Estimates for ideal, clean interfaces

Nb₃Au(111) (Pm3̄n) deposited on Ni₃P(110) (I4̄)
functional: ML-predicted r²SCAN+rVV10
work of interfacial separation: 3.71 J/m2

Fe(110) (Im3̄m) deposited on SnSe(100) (Pnma)
functional: ML-predicted r²SCAN+rVV10
remark: this method failed a lab check: work of separation
work of interfacial separation: 1.89 J/m2

RuAl(110) deposited on Ta-terminated TaN(0001) (tungsten carbide type)
functional: ML-predicted r²SCAN+rVV10
remark: this method has passed no lab check, and failed one on pairs that react
work of separation (WoS): 5.59 J/m2

PbS(100) (Fm3̄m) deposited on Ga₄GeO₈(201̄) (C2/m)
functional: ML-predicted r²SCAN+rVV10
work of interfacial separation: 0.4 J/m2

Fm-3m LaS(100) on P-3m1 SrMg2Bi2(0001)
functional: ML-predicted r²SCAN+rVV10
remark: this method failed a lab check: work of separation
work of interfacial separation: 0.96 J/m2

Sr₂ZnN₂(001) (I4/mmm) deposited on AlAs(110) (F4̄3m)
functional: ML-predicted r²SCAN+rVV10
work of interfacial separation: 1.09 J/m2

Fm-3m NiSi2(111) on C2/m NbAs2(20-1)
functional: ML-predicted r²SCAN+rVV10
work of interfacial separation: 1.81 J/m2

Tc(0001) (P6₃/mmc) deposited on ZnPdF₆(0001) (R3̄)
functional: ML-predicted r²SCAN+rVV10
remark: this method failed a lab check: work of separation
work of interfacial separation: 3.73 J/m2

FeB(001) (Pnma) deposited on SrGeTeO₆(112̄0) (P312)
functional: ML-predicted r²SCAN+rVV10
remark: this method failed a lab check: work of separation
work of interfacial separation: 2.93 J/m2

R-3m Ca2AsI(10-11) on P2/c GdTaO4(010)
functional: ML-predicted r²SCAN+rVV10
work of interfacial separation: 0.55 J/m2

Pm-3m MgAg(110) on Pm-3m Ca3PN(110)
functional: ML-predicted r²SCAN+rVV10
remark: this method failed a lab check: work of separation
work of interfacial separation: 0.96 J/m2

I4/mmm TiGa3(112) on Cmcm ZrSi(010)
functional: ML-predicted r²SCAN+rVV10
work of interfacial separation: 2.94 J/m2

MnBi(101̄0) (P6₃/mmc) deposited on LaGa₂(101̄2) (P6/mmm)
functional: ML-predicted r²SCAN+rVV10
work of interfacial separation: 1.51 J/m2

CuS(0001) (P6₃/mmc) deposited on Ga₃PO₇(112̄0) (R3m)
functional: ML-predicted r²SCAN+rVV10
remark: this method failed a lab check: work of separation
work of interfacial separation: 1.25 J/m2

MoO₂(100) (P4₂/mnm) deposited on Pt(110) (Fm3̄m)
functional: ML-predicted r²SCAN+rVV10
work of interfacial separation: 1.73 J/m2

P4/mmm MnPt(110) on Fm-3m HgF2(110)
functional: ML-predicted r²SCAN+rVV10
remark: this method failed a lab check: work of separation
work of interfacial separation: 2.51 J/m2